Surrogate-model predictions

tetragonal PdNi₂GaMg₄ (I422) / ML-DFT-r2SCAN / estimated band gap 0.00 eV